Learned estimates of DFT results for possibly hypothetical materials:

| crystal | symmetry | method | remark | highest optical phonon frequency at Γ [1/cm] |
|---|---|---|---|---|
| TlF·2H2O | Pmc21 | ML-r2SCAN+rVV10 | without LO-TO splitting | 3652 |
| Ca2TiVO6 | R-3c | ML-r2SCAN+U | without LO-TO splitting | 818 |
| intermetallic Sc3MgRu2 | P4/mmm | ML-r2SCAN | without LO-TO splitting | 294 |
| double perovskite Ca2AlNbO6 | - | ML-r2SCAN | without LO-TO splitting | 831 |
| intermetallic Mg2Sn | Fm-3m | ML-r2SCAN | without LO-TO splitting | 226 |
| Sb2O5 | P2_12_12_1 | ML-r2SCAN | without LO-TO splitting | 877 |
| Ca2BN | Cmcm | ML-r2SCAN | without LO-TO splitting | 1060 |
| rubidium cadmium oxide (Rb2CdO2) | P2_1/c | ML-r2SCAN | without LO-TO splitting | 492 |
| TaNbBC | Cmcm | ML-r2SCAN | without LO-TO splitting | 778 |
| CaZrGe2O7 | P2_13 | ML-r2SCAN | without LO-TO splitting | 892 |
| C13H18BrNO2 | P2_1 | ML-r2SCAN+rVV10 | without LO-TO splitting | 3253 |
| rubidium plutonium neptunium oxide (Rb20Pu18Np3O38) | R-3 | ML-r2SCAN | without LO-TO splitting | 538 |
| strontium yttrium silver sulfide (SrYAgS3) | C2/m | ML-r2SCANh | without LO-TO splitting | 299 |
| Na3SeS2 | Imm2 | ML-r2SCAN+rVV10 | without LO-TO splitting | 392 |
| K2TlIn3O6 | C2/m | ML-r2SCAN | without LO-TO splitting | 525 |
| NaIO3 | R-3 | ML-r2SCAN | without LO-TO splitting | 782 |
| radium ruthenium fluoride (RaRuF6) | R-3m | ML-r2SCAN | without LO-TO splitting | 611 |
| palladium sulfide (PdS2) | P31m | ML-HSE06 | without LO-TO splitting | 451 |
| FeMo2O6 | P21/c | ML-HSE06 | without LO-TO splitting | 832 |
| barium lutetium oxide (BaLu2O4) | Fd-3m | ML-r2SCAN | without LO-TO splitting | 585 |
| Rb4Au3Cl | Im-3m | ML-r2SCAN+rVV10 | without LO-TO splitting | 143 |
| TaV2NbO6 | I-4m2 | ML-r2SCAN+U | without LO-TO splitting | 710 |
| calcium molybdenum oxide (CaMoO4) | P2/c | ML-r2SCANh | without LO-TO splitting | 920 |
| Mg2TaPO6 | R3 | ML-r2SCAN+U | without LO-TO splitting | 916 |
| manganese selenide (MnSe) | F-43m | ML-r2SCAN | without LO-TO splitting | 206 |
| YFeTeO5 | I4_1/amd | ML-r2SCAN | without LO-TO splitting | 760 |
| RbSrO2N5 | Cc | ML-r2SCAN+rVV10 | without LO-TO splitting | 1799 |
| Ag2Eu(TeO3)2 | R-3 | ML-r2SCAN | without LO-TO splitting | 694 |
| Co(ClO4)2 | R-3 | ML-r2SCAN | without LO-TO splitting | 1265 |
| Be8Al2GeO13 | P2_1 | ML-r2SCAN | without LO-TO splitting | 990 |
| Ca3MgGeI12Br4 | Cc | ML-r2SCAN+rVV10 | without LO-TO splitting | 260 |
| AlSnO(LaO3) | Pnma | ML-r2SCAN | without LO-TO splitting | 790 |